Learned estimates of DFT results:

Q: What does ML-DFT-HSE06 give for MgTi3S7 in Cc?
A: The high-frequency dielectric constant ε∞ is 10.1.